Rough figures, taken from calculations and perturbed at random.

In the case of O in place of As at the interface of In0.5Al0.5As on In0.5Ga0.5As(001) (1.44×10¹⁴ per cm²), the E(solute at interface) − E(solute in bulk In0.5Al0.5As) from approximate HSE is 0.02 eV.
The approximate HSE data give the E_b for E_F at the CBM (energy released on pairing) for a sodium–sodium defect pair (Na_{Mg}–Na_{Mg}) in magnesia as about -0.02 eV.
The value we adopt for the approximate HSE E(interstitial at interface) − E(main interface site) of the Ge/Si0.25Ge0.75(001) heterojunction with Br incorporated interstitially at the interface (impurity sheet density 1.59×10¹⁴ cm⁻²) (remark: the alloy is an ordered stand-in) is about 0.0 eV.
Based on approximate PBE0, the (+5/+1) CTL above the VBM for a carbon–lanthanum defect pair (C_{O}–La_{Hf}) in ferroelectric orthorhombic hafnium dioxide (remark: the host may rearrange around C_O–La_Hf(+5); C_O–La_Hf(+5) may not be converged) is estimated at about 2.99 eV.
Applied to interstitial ruthenium (Ru_{i}) diffusion in bulk 2H-tungsten(IV) selenide (net charge 0, unpaired electrons: 2), approximate HSE gives the migration barrier in the (0 0 1) plane as about 1.02 eV.
